Formula; Space group; Case; Theory; Remark; Result
interface between Ti3Tl and a-ZrO2, with 7 interfacial O atoms per nm²; -; -; ML-DFT-r2SCAN; a learned potential made the glass; unrelaxed work of separation 3.44 J/m²
Ac2ScGaO6; P21/c; -; ML-DFT-r2SCAN; without LO-TO splitting; highest zone-center phonon 685 cm-1
C12H10MnN4O10; P-1; -; ML-r2SCAN+rVV10; -; hole mass 23.6 m_e
interface between crystalline Zr3HfN4 and a-HfO2, with 4.5 interfacial O atoms per nm²; -; -; ML-DFT-r2SCAN; a learned potential made the glass; unrelaxed work of separation 4.85 J/m²
LaMg7Al5; Imm2; -; ML-DFT-r2SCAN; -; resistivity at 300 K 18.1 μΩ cm
a-Ge31Sb22Te47; -; -; ML-r2SCAN with HSE06's shift; "a learned potential made the glass; this method failed a lab check"; predicted Tauc gap 0.41 eV
Ba2AgPuO6; I4/m; -; ML-DFT-r2SCAN; -; formation energy -2.51 eV/atom
La3SbO3; C2/m; Sn_Sb defect, at the defect's most favorable μ limit; ML-r2SCAN with HSE06 band edges; further charges may be stable; formation energy with Fermi level in mid gap -0.33 eV
Mn2AsTe; I-42d; -; ML-PBEsol + spin-orbit coupling; -; resistivity at 300 K 78 μΩ cm
a-Si0.78Al0.19La0.03O0.945N0.63; -; -; ML-DFT-r2SCAN; a learned potential made the glass; formation energy -2.15 eV/atom
hafnium diselenide (HfSe2); P-3m1; Nb_Hf defect; ML-DFT-HSE06; further charges may be stable; transition level above valence band (+1/0) 0.45 eV
BaCo6Sn2Pt3; Cmmm; -; ML-DFT-r2SCAN; -; plasma frequency 3.38 eV
SrHf4Se8; R-3m; -; ML-DFT-r2SCAN; -; formation energy -1.66 eV/atom
BaSc2Si3O10; P21/m; Mn on Sc's site; ML-DFT-HSE06; further charges may be stable; transition level above valence band (+1/0) 1.38 eV
ordered Cs1.5Rb0.5MgCrPo3Te; Fmmm; (110) surface plane; ML-r2SCAN+rVV10; -; surface energy 0.29 J/m2
YPtSi; Pnma; (010) surface; ML-DFT-r2SCAN; -; work function 3.90 eV
β-Al1.5In0.5O3/β-Al0.75In0.5Ga0.75O3 heterostructure, (010) orientation, at the in-plane lattice constant of β-Al1.25In0.25Ga0.5O3; -; -; an ML model of a dielectric-dependent hybrid + spin-orbit coupling; this method failed a lab check; hole barrier from the first layer into the second -0.29 eV
Pb2C3O8; C2/m; interstitial Pb (Pb_i) diffusion, ion charge: 2, path: the easiest; ML-HSE06 on a learned potential's paths; -; migration barrier 0.45 eV
Ba2OTe; P4/nmm; O_Te defect; ML-r2SCAN+rVV10 with HSE06 band edges; further charges may be stable; transition level above valence band (+1/0) 0.45 eV
interface between GaTa and a-Al2O3; -; -; ML-DFT-r2SCAN; "a learned potential made the glass; this method failed a lab check"; effective work function 4.14 eV
KNa2AuO2; Pnnm; -; ML-DFT-r2SCAN; -; predicted band gap 2.58 eV
Y3Mo2N6; I4/mmm; -; ML-DFT-r2SCAN; -; formation energy -1.26 eV/atom
LiCu2Te3; Cc; -; ML-DFT-r2SCAN; -; predicted band gap 0.00 eV
Cu2MgSnTe4; I-42m; N_Te defect; ML-r2SCAN+rVV10 with HSE06 band edges; further charges may be stable; transition level above valence band (0/-1) 0.03 eV